{"compound": "(1 1 1)-oriented monoclinic Ga2Ni4La2Ba surface", "space_group": "C2/m", "method": "ML-r²SCAN", "surface energy σ [J/m^2]": 0.91}
{"compound": "Sc5CSe2", "space_group": "Pbam", "method": "ML-r²SCAN", "estimated bandgap [eV]": 0.00}
{"compound": "monoclinic C15H16N2O6", "space_group": "P21", "method": "ML-r2SCAN+rVV10", "bulk elastic modulus [GPa]": 14.7}
{"compound": "monoclinic SnIn2Se3", "space_group": "P21/m", "method": "ML-r2SCAN+rVV10", "enthalpy of formation [eV/atom]": -0.54}
{"compound": "rhombohedral Hf7Ba2O16", "space_group": "R-3", "method": "ML-r2SCAN0", "electronic contribution to the dielectric constant": 3.87}
{"compound": "orthorhombic Sm6Mn3Ge12As2Pd6F", "space_group": "Pmmn", "method": "ML-r²SCAN", "ħω_p [eV]": 2.50}
{"compound": "amorphous Si54Cu18Ta17Al11 oxide", "method": "ML-r2SCAN+rVV10", "remark": "a learned potential made the glass", "E [GPa]": 69}
{"compound": "orthorhombic Hf2W3", "space_group": "Cmmm", "method": "ML-GGA-PBEsol", "bulk elastic modulus [GPa]": 205}